Machine-learning estimates, not calculations

We ran ML-estimated r2SCAN+rVV10 on P63/mmc Os(0001) on R-3m KYS2(0001) (remark: this method failed a lab check: work of separation) and found that its work of separation is 0.4 J/m².